Machine-learning estimates, not calculations

1. corundum (Al2O3), substitutional Fe impurity at the Al site next to a substitutional Re impurity at the Al site (FeAl–ReAl): ML-predicted HSE06 (remark: shallow levels aren't counted) transition level above valence band (-1/-2) 6.83 eV
2. wurtzite GaN (space group P63mc), F on N's site next to a vacancy of N: estimated HSE06 (remark: shallow levels aren't counted) transition level above valence band (+1/0) 2.98 eV
3. β-Ga2O3, substitutional Ti impurity at the Ga site next to a substitutional Ti impurity at the Ga site (TiGa–TiGa): surrogate HSE06 (remark: shallow levels aren't counted) transition level above valence band (+1/0) 3.63 eV
4. HfZrO4 (space group Pc), Fe on Zr's site next to Ga on Zr's site, an ordered alloy: estimated HSE06 (remark: shallow levels aren't counted) transition level above valence band (-3/-4) 5.35 eV
5. 3C-SiC, substitutional Be impurity at the Si site next to a substitutional Te impurity at the Si site (BeSi–TeSi): ML-estimated HSE06 (remark: shallow levels aren't counted) transition level above valence band (+1/0) 0.43 eV
6. 2H-MoS2, substitutional Ag impurity at the Mo site next to a substitutional P impurity at the Mo site (AgMo–PMo): ML-predicted HSE06 (remark: shallow levels aren't counted) transition level above valence band (0/-1) 0.29 eV
7. monoclinic HfO2, substitutional Sc impurity at the Hf site next to an interstitial N atom (Sc_{Hf}–N_{i}): ML-HSE06 (remark: shallow levels aren't counted) transition level above valence band (-2/-4) 3.94 eV
8. C (space group Fd-3m), Si on C's site next to interstitial Fe: ML-HSE06 (remark: shallow levels aren't counted) transition level above valence band (+1/0) 3.49 eV
9. quartz (SiO2) (space group P3221), substitutional Li impurity at the Si site next to a substitutional Sn impurity at the Si site (LiSi–SnSi): ML-HSE06 (remark: shallow levels aren't counted) transition level above valence band (-2/-3) 4.32 eV